Estimates, from a fitted model

Table. ML-estimated energy gap [eV].
K0.92Rb0.08F | 10.28
BaGe0.15Sn0.85Ag2S4 | 1.83
ordered GeSe0.8S0.2 | 1.25
K4Ti2P0.85As0.15O4F9 | 4.00
BrSeTl | 1.91
TiCo0.29Ni0.71O3 | 2.28
Ba4Si5Hf4O22 | 6.06
Al4PbS7 | 3.23
Pr0.8Sm0.2Bi2IO4 | 1.94
K0.8Fe1.6S0.3Se1.7 | 0.65
Gd4Sb5Se9Te6Y | 0.54
Sr3Sn(SbS4)2 | 1.54
FeGa2.97Al0.03 (space group No. 136) | 0.42
Tl9ZnBiS7 | 1.08
CaCuSO | 1.59
Cu3PN1.7Se2.3 | 1.26